| Compound | Symmetry | Case | Theory | Remark | Estimated forbidden gap width at the crystal surface [eV] |
|---|---|---|---|---|---|
| bismuth antimonate (001) surface | I4$_{1}$/a | - | ML-r2SCAN | - | 2.84 |
| Sr$_{3}$Al$_{2}$N$_{4}$ (101) surface | Pnna | - | ML-r2SCAN | - | 0.98 |
| Mg$_{3}$V$_{4}$Ge$_{6}$B$_{2}$O$_{25}$ (001) surface | P2$_{1}$ | - | ML-r2SCAN+U | - | 0.89 |
| dilithium hexafluorozirconate (211) surface | P4$_{2}$/mnm | - | ML-r2SCAN | - | 6.96 |
| magnesium pyrovanadate (11$\bar{1}$) surface | C2/c | - | ML-r2SCAN | - | 3.06 |
| KIn$_{2}$ (100) surface | Pnma | - | ML-r2SCAN | - | 0.23 |
| MgHf2O5 | Cmcm | (100) surface | ML-r2SCAN | - | 4.55 |
| FrDy(CO$_{3}$)$_{2}$ (11$\bar{1}$) surface | C2/c | - | ML-r2SCAN | 4f levels left out | 4.14 |
| Cs3O(NO2) | I4cm | (100) surface | ML-r2SCAN | - | 0.33 |
| copper niobium selenide (210) surface | P$\bar{4}$3m | - | ML-r2SCAN | - | 1.36 |
| KNbO$_{2}$F$_{2}$ (10$\bar{1}$) surface | P2$_{1}$/c | - | ML-r2SCAN | - | 3.35 |
| V$_{2}$LaO$_{5}$ (001) surface | Fddd | - | ML-r2SCAN+U | - | 0.61 |
| lanthanum scandium oxide (210) surface | Pnma | - | ML-r2SCAN | - | 4.18 |
| AcGeIrO$_{6}$ (10$\bar{1}$2) surface | P$\bar{3}$1c | - | ML-r2SCAN | - | 0.22 |
| SrNi$_{2}$V$_{2}$O$_{8}$ (01$\bar{1}$5) surface | R$\bar{3}$ | - | ML-r2SCAN+U | - | 2.84 |
| gallium sesquioxide (110) surface | Pna2$_{1}$ | - | ML-r2SCAN | - | 2.40 |